Approximate values: calculated results with some random noise added.

The entry for magnesium in palladium at 650 K records the approximate r2SCAN free energy of solute segregation to grain boundaries as -0.19 eV.
The short answer is that the approximate r2SCAN free energy of solute segregation to grain boundaries for ruthenium in silver at 450 K is about 0.0 eV.
Result for the antimony dopant replacing silicon at site 1 of atomic plane 3 (coordinated by 4 Si) at the interface between silicon and amorphous Ni<sub>0.50</sub>Si<sub>0.50</sub>, sample 3, approximate r²SCAN (VASP, relaxed, k points: 4, spin orbit: False) level, energy change on segregation from the bulk: about -0.76 eV.
For the most negative segregation energy of Si solute in hcp Co at 850 K, approximate r2SCAN yields -0.25 eV.
Entry for the Sc<sub>Mg</sub>–Ga<sub>Mg</sub> pair in MgO: approximate HSE06 association energy (neutral defects, > 0 is attractive) = 1.01 eV.
The p-type Schottky barrier height obtained with approximate r²SCAN+rVV10 with HSE06 band edges for P63/mmc Zr(10-10) on Imma Zn2SnO4(101) [spinel (111)] (remark: this method failed a lab check: a barrier's change between two metals on one substrate) is 3.33 eV.
[approximate r²SCAN+rVV10 with HSE06 band edges] The conduction band lineup (film measured from the substrate) for SiO<sub>2</sub>(001) [P4<sub>1</sub>2<sub>1</sub>2] on an YAlO<sub>3</sub>(100) [Pnma] substrate is about -1.0 eV.
Method: approximate r2SCAN; property: E<sub>m</sub> (3D, upper bound); structure: Co<sub>i</sub> diffusion in corundum Al<sub>2</sub>O<sub>3</sub> (R-3c, No. 167, singly positive, unpaired electrons: 2); value: about 3.26 eV.
What does approximate r²SCAN (Ansatz, on VASP's structure) give for the energy change on segregation from the bulk of the boron dopant replacing silicon at site 2 of atomic plane 3 (coordinated by 4 Si) at the interface between silicon and amorphous Ti<sub>0.50</sub>Si<sub>0.50</sub>, sample 10? -0.4 eV.
The approximate PBE0 value of the (−/3−) level relative to the valence band maximum for the O<sub>N</sub>–Hf<sub>Si</sub> pair in beta-Si<sub>3</sub>N<sub>4</sub> (remark: the host may rearrange around Hf_Si–O_N(-1)) is 5.35 eV.
Turning to the S<sub>O</sub>–In<sub>Ga</sub> pair in β-Ga<sub>2</sub>O<sub>3</sub> (C2/m, No. 12), the approximate r2SCAN minimum computed energy of the pair at 3.65 Å relative to the pair at its shortest separation (total charge 0) amounts to -0.2 eV.
Approximate HSE06 | vacancy-assisted diffusion of substitutional C on O sites in α-quartz SiO<sub>2</sub> (P3<sub>2</sub>21, No. 154, doubly negative) (remark: The r2SCAN search in the smaller supercell gave a path whose top lies 0.4 eV above this path's highest saddle in that same cell; In r2SCAN a form with the empty site further from the guest, or the host further rearranged, lies up to 0.8 eV below the lowest compact form; The r2SCAN search in 72 sites also met a path whose top is at only about 4.2 eV; The lowest form's or the saddle's largest moves, in the smaller cell and then in HSE06, add up to over 0.8 Å, so HSE06's value is less sure) | [0 0 1] migration barrier | about 4.1 eV
Our approximate r2SCAN estimate of the grain boundary segregation energy per defect for a Σ = 5 (310) tungsten grain boundary with sulfur segregated to the tight substitutional site is -3.2 eV.
The short answer is that the approximate HSE06 max. E<sub>TS</sub> over solute jumps for vacancy-assisted diffusion of substitutional Ga on Zr sites in monoclinic ZrO<sub>2</sub> (P2<sub>1</sub>/c, No. 14, net charge -5) (remark: The guest and the vacancy have formal charges of one sign, so they may repel, and be kept together only by the definition) is about 1.2 eV.
Property: energy change on segregation from the bulk; system: the indium dopant replacing silicon at site 1 of atomic plane 2 (coordinated by 4 Si) at the interface between silicon and amorphous Ti<sub>0.33</sub>Si<sub>0.67</sub>, sample 1; approximate r²SCAN (VASP, relaxed) value: -0.79 eV.
The short answer is that the approximate r²SCAN+rVV10 with HSE06 band edges valence band lineup (bottom layer measured from the top layer) for a vertical WSeS/PtTeSe heterostructure of monolayers (remark: this method failed a lab check: barrier for holes) is -0.08 eV.
For selenium in tantalum at 600 K, approximate r2SCAN gives the free energy of solute segregation to grain boundaries as -3.0 eV.
For the Cu interstitial at the interface between GaAs and the Ge(001) substrate (1.55×10¹⁴ cm⁻²) (remark: another sort of site lies lower), approximate HSE06 gives the segregation energy E<sub>seg</sub> from the GaAs interior as about -0.4 eV.
